{"formula": "a-SiBON (30.7 at.% Si, 3.8 at.% B, 62.2 at.% O and 3.3 at.% N)", "xc": "ML-r2SCAN with HSE06's shift", "remark": "a learned potential made the glass; this method failed a lab check", "predicted Tauc gap [eV]": 7.22}
{"formula": "a-Te-Si-Se (15 at.% Si and 15 at.% Se, balance Te)", "xc": "ML-r2SCAN with HSE06's shift", "remark": "a learned potential made the glass; this method failed a lab check", "predicted Tauc gap [eV]": 0.75}
{"formula": "amorphous Si9Ge7Te50S34", "xc": "ML-r2SCAN with HSE06's shift", "remark": "a learned potential made the glass; this method failed a lab check", "predicted Tauc gap [eV]": 0.77}
{"formula": "amorphous As45S11Sn14Te30", "xc": "ML-r2SCAN with HSE06's shift", "remark": "a learned potential made the glass; this method failed a lab check", "predicted Tauc gap [eV]": 0.54}